| formula | space group | case | theory | vacuum work function [eV] |
|---|---|---|---|---|
| CaBeV | P63/mmc | (10-12) surface | ML-DFT-r2SCAN | 3.02 |
| SnCe2O | C2/c | (22-1) slab | ML-DFT-r2SCAN | 3.04 |
| InY4Se3 | R-3m | (0001) slab | ML-r²SCAN+D4 | 3.83 |
| Ni9NbSc2 | P6_3/mmc | (10-10) slab | ML-DFT-r2SCAN | 4.23 |
| PdNb6Si | Pm-3 | (100) slab | ML-DFT-r2SCAN | 4.03 |
| Cr2PdS2 | R-3 | (4-3-11) slab | ML-r²SCAN+rVV10 | 4.73 |
| Cu3Se2 | R3m | (11-20) slab | ML-r²SCAN+rVV10 | 5.35 |
| Pt7RhLa2P | Amm2 | (100) slab | ML-DFT-r2SCAN | 4.21 |
| ordered Ti0.5Zr0.5N | P6_3/mmc | (20-21) slab | ML-DFT-r2SCAN | 3.22 |
| CdSrSb2 | P4/nmm | (112) slab | ML-DFT-r2SCAN | 3.83 |
| TiCoPt2 | I4/mmm | (105) surface | ML-DFT-r2SCAN | 4.47 |
| BeTi4N2 | Cmcm | (131) slab | ML-DFT-r2SCAN | 3.56 |